Crystal, Symmetry, Case, Theory, Remark, Result
amorphous Sc/Hf-doped SiO2 (10 cation % Sc and 6 cation % Hf), -, -, ML-r²SCAN with HSE06's shift, a learned potential made the glass; this method failed a lab check, estimated Tauc optical gap 6.45 eV
Ru2Si/cadmium selenide (10-10) metal-semiconductor junction, -, -, ML-r2SCAN, -, interfacial energy per unit area (γ_int) 1.30 J/m^2
LiScTh2O6, C2/c, -, ML-r2SCAN, without LO-TO splitting, maximum zone-center phonon frequency (no LO-TO splitting) 679 cm-1
amorphous Al62Ta20Si15Ti3 oxide, -, -, ML-r2SCAN, a learned potential made the glass, estimated bandgap with tail states 3.62 eV
LaY5Mg4, Pm, -, ML-r2SCAN, -, ΔEf -0.05 eV/atom
IrSn/β-Ga2O3 (001) metal-semiconductor junction, -, -, ML-r²SCAN with HSE06 band edges, this method failed a lab check, n-type barrier height 0.98 eV
crystalline Sc3Mo on amorphous ZrO2, -, -, ML-r2SCAN, a learned potential made the glass, unrelaxed work of separation 4.92 J/m^2
La3YSe6, P21/c, temperature: 300, ML-r²SCAN+rVV10, -, direction-averaged phonon thermal conductivity of the isotopically pure crystal at 300 K from the Boltzmann transport equation with r2SCAN 1.06 W/(m K)
Na3In2V3O12, Ia-3d, -, ML-r2SCAN, -, high-frequency dielectric constant ε∞ 3.51
Rb2Dy2B2TeO10, P21/c, "Rb migration by the vacancy mechanism, charge: 1, path: the easiest", ML-HSE06 on a learned potential's paths, -, migration energy ΔEm 0.70 eV
PdCu3Al4(1 1 3) surface, P4/mmm, -, ML-PBEsol, -, work function Φ 4.55 eV
Sr2LaNbN4, P-421c, (110) surface, ML-r2SCAN, -, IP 2.75 eV